Machine-learning estimates, not calculations

At the surrogate HSE06 hybrid DFT level, titanium replacing gallium neighboring iron replacing gallium in monoclinic gallium oxide (remark: shallow levels aren't counted) shows a charge-state transition level (2+/+) under the CBM of 3.83 eV.
At the ML-estimated HSE06 hybrid DFT level, phosphorus replacing hafnium neighboring magnesium replacing hafnium in monoclinic hafnium oxide (remark: shallow levels aren't counted) shows a charge-state transition level (3-/5-) under the CBM of 0.18 eV.
According to ML-predicted HSE06 hybrid DFT, sulfur replacing nitrogen neighboring lithium replacing boron in h-boron nitride (P63/mmc) (remark: shallow levels aren't counted) has a charge-state transition level (0/-) under the CBM of 3.65 eV.
At the estimated HSE06 hybrid DFT level, nickel replacing gallium neighboring arsenic replacing nitrogen in α-gallium nitride (remark: shallow levels aren't counted) shows a charge-state transition level (+/0) under the CBM of 2.3 eV.
According to ML-HSE06 hybrid DFT, Pt on C's site next to interstitial C in C (Fd-3m) (remark: shallow levels aren't counted) has a charge-state transition level (0/-) under the CBM of 2.28 eV.